Machine-learning estimates, not calculations

| compound | space group | case | theory | result |
|---|---|---|---|---|
| monoclinic HfO2 | - | Li interstitial beside substitutional P on the Hf sublattice | surrogate HSE06 | energy released by the reaction P_Hf(-1) + Li_i(+1) → P_Hf–Li_i(0) 0.98 eV |
| diamond cubic Si | Fd-3m | Zn substituting for Si paired with an extra, interstitial Mn atom | surrogate HSE06 | neutral complex dissociation energy 2.65 eV |
| monoclinic ZrO2 | - | substitutional Li on the Zr site paired with Ge at a site normally held by Zr at nearest-neighbour distance | estimated HSE06 | defect-pair binding energy for Ge_Zr(0) + Li_Zr(-1) → Ge_Zr–Li_Zr(-1) 0.78 eV |
| α-quartz SiO2 | P3221 | Y_Si substitutional defect as a nearest neighbour of As substituting for Si | ML-estimated HSE06 | energy released by the reaction As_Si(+1) + Y_Si(0) → As_Si–Y_Si(+1) 0.75 eV |
| corundum (Al2O3) | - | In_Al-Re_Al pair | surrogate HSE06 | complex binding energy for total charge +1 0.09 eV |
| 2H-WS2 | P63/mmc | substitutional F on the S sublattice next to Se in place of one S atom | ML-estimated HSE06 | binding energy (Fermi level at mid-gap) 0.09 eV |
| rhombohedral LaAlO3 | - | C_O-V_La pair | estimated HSE06 | binding energy (positive if they attract) (between neutral defects) 8.65 eV |
| hexagonal La2O3 | P-3m1 | N_O-Na_i complex | surrogate HSE06 | charge-conserving binding energy for N_O(0) + Na_i(+1) → N_O–Na_i(+1) 0.03 eV |
| molybdenite (MoS2) | P63/mmc | Ti on Mo's site next to interstitial Mn | ML-estimated HSE06 | binding energy (positive if they attract) (Fermi level at the conduction band's bottom) 1.29 eV |
| wurtzite GaN | - | 1NN complex of the K-on-Ga substitution with the Ga vacancy | surrogate HSE06 | binding energy (positive if they attract) (K_Ga(-2) + v_Ga(-2) → K_Ga–v_Ga(-4)) -0.42 eV |
| beta-Ga2O3 | C2/m | complex of a K_i interstitial and a nitrogen interstitial | ML-HSE06 | binding energy for E_F pinned at mid-gap 0.01 eV |
| InGaZnO4 | P2/m | 1NN complex of Ge on the In sublattice with P at a site normally held by Ga, an ordered alloy | estimated HSE06 | binding energy (attraction positive) for Ge_In(+1) + P_Ga(+2) → Ge_In–P_Ga(+3) -0.47 eV |
| cubic InP | F-43m | complex of Sn at a site normally held by In and Sr on the In sublattice at nearest-neighbour separation | ML-HSE06 | Fermi-level-dependent binding energy at mid-gap 0.34 eV |
| β-Si3N4 | P63/m | P_Si substitutional defect paired with substitutional I on the N site at nearest-neighbour distance | ML-estimated HSE06 | fixed-charge binding energy (q = -2) 3.05 eV |
| HfZrO4 | Pc | Si_O substitutional defect paired with interstitial N at nearest-neighbour distance, an ordered alloy | estimated HSE06 | binding energy (positive if they attract) (Fermi level at the host's own trapped hole's level) -3.09 eV |
| h-BN | P63/mmc | Al replacing a B atom next to a Co interstitial | ML-predicted HSE06 | energy gain upon Al_B(0) + Co_i(+2) → Al_B–Co_i(+2) 0.43 eV |